Surrogate-model predictions for possibly hypothetical materials.

When SrInSiAg2S5 in Pnma is calculated with ML-r2SCANh (remark: without LO-TO splitting), the maximum zone-center phonon frequency (no LO-TO splitting) is 541 cm^-1.
We ran ML-r2SCAN+rVV10 on BaCu2SnSe4 in P3121 (remark: without LO-TO splitting) and found that its maximum zone-center phonon frequency (no LO-TO splitting) is 236 cm^-1.